Estimated by a model fitted to DFT

When P4/mmm MnPt(101) on Fm-3m NaBr(100) is calculated with ML-r²SCAN+rVV10 (remark: this method failed a lab check: work of separation), the work of separation per unit area is 0.49 J/m^2.